Estimates for ideal, clean interfaces

ML-estimated r2SCAN+rVV10 predicts that monoclinic TaAs₂(101̄) deposited on hexagonal HfB₂(101̄1) has a work of separation W_sep of 1.83 J/m2.
ML-estimated r2SCAN+rVV10 predicts that tetragonal TiAl(001) deposited on cubic AlAs(100) (remark: this method failed a lab check: work of separation) has a work of separation W_sep of 3.58 J/m2.
ML-estimated r2SCAN+rVV10 gives R-3m RbSmO2(0001) on P4/nmm PbBrF(001) a work of separation W_sep of 0.22 J/m2.
ML-estimated r2SCAN+rVV10 predicts that orthorhombic TlI(010) deposited on orthorhombic RbO(011) has a work of separation W_sep of 0.31 J/m2.
ML-estimated r2SCAN+rVV10 gives Fd-3m HfMo2(100) on Fd-3m Ca2Ta2O7(100) (remark: this method failed a lab check: work of separation) a work of separation W_sep of 2.52 J/m2.
ML-estimated r2SCAN+rVV10 gives trigonal Sc₂C(101̄0) deposited on cubic Ba₃SnO(100) a work of separation W_sep of 1.76 J/m2.
ML-estimated r2SCAN+rVV10 gives cubic Ni(110) deposited on cubic V₃Sb(110) a work of separation W_sep of 5.39 J/m2.
ML-estimated r2SCAN+rVV10 gives cubic LaTe(100) deposited on tetragonal NbP(001) a work of separation W_sep of 2.29 J/m2.